To the reader: each result here is what a machine-learned model estimates the named functional would give, not a calculation or measurement. Some random noise has been added.

The ML-predicted HSE06 pairwise binding energy for substitutional S on the As site and the Re_Al substitutional defect side by side in zinc-blende AlAs (remark: all defects neutral) is 0.3 eV.
ML-predicted HSE06 | the 1NN complex of B at an interstitial site with Mn on the Zr sublattice in monoclinic ZrO2 (remark: all defects neutral) | defect-pair binding energy | 5.08 eV
For the nearest-neighbour configuration of Mo at an interstitial site and the N-on-O substitution in quartz-type GeO2, the ML-predicted HSE06 neutral-pair binding energy is 4.05 eV.
For the Ir(001)/ZnO(10-10) (wurtzite structure) junction incorporating Si at a dose of 1.2e15 cm^-2 (remark: not checked against measurements), the ML-predicted r2SCAN relaxed work of separation (impurity left on the energetically preferred surface) is 1.7 J/m².
The ML-predicted r2SCAN number for the segregation energy of V3Si on SiGe(001) with interstitial N at the interface (remark: an idealized interface) is about -2.47 eV.
The relaxed work of separation that ML-predicted r2SCAN assigns to the interface between Cu(001) and calcite-type MgCO3(10-14) containing 10.9 atoms of Ti per square nanometre (remark: not checked against measurements) is 2.2 J/m².
The ML-predicted r2SCAN interfacial segregation energy for the Ta interstitial at the interface of amorphous Si0.7Ge0.3O2 on Si(001) (remark: an idealized interface; a learned potential made the glass) is about -1.4 eV.
For the CrGe/Si(111) interface with interstitial Pd (remark: an idealized interface), the bulk-to-interface transfer energy (dopant energy at the best interface site minus that in the semiconductor) at the ML-predicted r2SCAN level of theory is -0.9 eV.
Next is the Zn_i defect placed at the ZrGe-on-Si(111) interface (remark: an idealized interface), where ML-predicted r2SCAN puts the interface segregation energy (lowest-energy interface site minus semiconductor bulk site) at about -1.6 eV.
For Ag(111) deposited over H at a coverage of 1/3 ML on WSi2(001) (molybdenum disilicide structure) (remark: this method has passed no lab check, and failed one on pairs that react), the interfacial work of separation at the ML-predicted r2SCAN+rVV10 level of theory is 2.14 J/m².
Q: What is the ML-predicted r2SCAN work of separation (relaxed separated slabs minus the joined interface, per unit area, with the impurity on its preferred side) for an overlayer of Cr(110) on Si2N2O(110) (sinoite structure) with 3.3e14 atoms/cm² of F at the buried interface (remark: not checked against measurements)? A: about 1.75 J/m².
Density functional theory with ML-predicted r2SCAN puts the segregation energy (negative when the best interface site is more stable than a site inside the semiconductor) for interstitial O where YAs meets SiGe(001) (remark: an idealized interface) at about -1.2 eV.
The ML-predicted HSE06 functional places the association energy (energy released on pairing, with all species neutral) for Si (Fd-3m) with a single Sc atom replacing Si sitting right next to substitutional Mo at 2.15 eV.
